Compound, Space group, Method, Largest phonon band gap [cm-1]
iron thiogallate, C2/m, ML-r2SCAN+rVV10, 14
Tl2CdSnS4, I-42m, ML-r2SCAN+rVV10, 61
Zn6CdSn3NF7, Fm-3m, ML-DFT (r2SCAN), 74
Ca4BO4(OH), Pnma, ML-DFT (r2SCAN), 423
Ni2ZnMnTe4, I-42m, ML-r2SCAN+rVV10, 16
Al4Zn7Se4S9, P1, ML-r2SCAN+rVV10, 46
C19H18N2O, C2/c, ML-r2SCAN+rVV10, 1345
RbH3Cl4, R-3c, ML-DFT (r2SCAN), 1216
Mg14CoMnO16, P4/mmm, ML-r2SCAN+U, 4
ordered ZnTe0.8S0.2, R3m, ML-r2SCAN+rVV10, 20
YAgTe2O8, C2/m, ML-DFT (r2SCAN), 164
Ca3Te2Hg, Cc, ML-r2SCAN+rVV10, 11
MoNiP, P-62m, ML-DFT (r2SCAN), 44
K3ScCl6, P21/m, ML-DFT (r2SCAN), 18
Ti(TeO4)2, R3, ML-DFT (r2SCAN), 95
Mg10Ga4B3C, R-3m, ML-DFT (r2SCAN), 171
GeS2, R-3m, ML-r2SCAN+rVV10, 6
Ba2MnFeSe4, P1, ML-r2SCAN+rVV10, 16
Ti(CN2)2, Pbcn, ML-DFT (r2SCAN), 683
cobalt carbonate, R-3c, ML-r2SCAN+U, 329
BaInTaO5, C2/c, ML-DFT (r2SCAN), 46
Ra2HgF6, Cmce, ML-DFT (r2SCAN), 19
Cr4OF11, C2, ML-r2SCAN+U, 15
lithium orthoantimonate, P2/c, ML-DFT (r2SCAN), 2
samarium triiodide, Pnma, ML-DFT (r2SCAN), 0
PdGe11O24, C2, ML-DFT (r2SCAN), 42
SrC3, Immm, ML-DFT (r2SCAN), 426
BaYZn4Fe4, Cm, ML-r2SCAN+rVV10, 8
Cu4OI2, P222, ML-DFT (r2SCAN), 157
Ti2H2O4Ca, P212121, ML-r2SCAN+rVV10, 943
tin(II) phosphite, Cc, ML-DFT (r2SCAN), 1362
ordered In0.75Ga0.25Sb, P-43m, ML-r2SCAN+rVV10, 5